Estimates from a network trained on simulations for possibly hypothetical materials

[ML-r²SCAN] Zn14Cr3Cu7 [Pma2]: predicted band gap E_g = 0.00 eV
[ML-r2SCAN+rVV10 with HSE06 band edges] monoclinic Sr9Pb4Se4S12 [C2/c, No. 15], Sr on the Pb site, optimal growth conditions for forming the defect (remark: further charges may be stable): E_form (E_F at midgap) = 0.11 eV
[ML-r²SCAN] cubic Sr3Pt4V4 [I-43m, No. 217], paired V-on-Pt and Pt-on-V antisites, charge: 0: formation energy of a close antisite pair = 1.68 eV
[an ML model of a dielectric-dependent hybrid with spin–orbit coupling] β-Ga1.5Al0.5O3/β-Al0.25In0.25Ga1.5O3 heterostructure on β-Al1.25In0.5Ga0.25O3(−201) (remark: this method failed a lab check): valence-band offset (first layer minus the second layer) = -0.10 eV